Estimated by a model fitted to DFT

ML-estimated r2SCAN+rVV10 predicts that TiTc (111) (Pm-3m)/Pd2B (101) (Pnnm) has an interface separation energy of 4.4 J/m².
ML-estimated r2SCAN+rVV10 gives NiO (100) (Fm-3m)/Sr2ZnN2 (001) (I4/mmm) an interface separation energy of 0.9 J/m².